Surrogate-model predictions

| Formula | Method | Remark | Work of separation [J/m²] |
|---|---|---|---|
| Nb(110) on TiAl-ended Ti3AlN(001) (antiperovskite structure) | surrogate r2SCAN+rVV10 | this method has passed no lab check, and failed one on pairs that react | 3.45 |